Estimates, from a fitted model

Columns: ML-estimated C44 [GPa]; ML-estimated Debye temperature θ_D [kelvins]; ML-estimated volume per atom [Å³/atom]; ML-estimated heat of formation [eV/atom]
Cu3MgNb2O9 = 46, 435, 11.50, -2.1
Eu0.9Pb0.1O = 50, 321, 17.17, -3.0
TaGa2 = 63, 328, 17.03, -0.21
Fe0.56Mn0.44 = 140, 426, 12.19, -0.02
Hf3Sn = 47, 201, 21.6, -0.39
lead tetraiodide = 6.7, 96.7, 44.2, -0.32
Ni0.04Co0.96 = 100, 457, 11.12, 0.01
Fe0.55Ni0.45 = 110, 400, 11.55, -0.04